TaVSe3S3 (space group P-6m2, #187) was studied in ML-r2SCAN+rVV10, where its universal elastic anisotropy index equals 7.